Machine-learning estimates, not calculations

1. I4/mcm Ni2B(110) on Im-3m Nb(110): ML-r²SCAN+rVV10 work of separation 4.6 J/m²
2. cubic RhSi(100)/PbFCl-type LaSF(001) stack: ML-r²SCAN+rVV10 (remark: this method failed a lab check: work of separation) work of separation 1.1 J/m²
3. orthorhombic TiSi(210)/hexagonal SrPd₅(11-21) stack: ML-r²SCAN+rVV10 work of separation 3.1 J/m²
4. I4/mcm TiSb2(101) on Fd-3m SrPd2(100): ML-r²SCAN+rVV10 work of separation 2.1 J/m²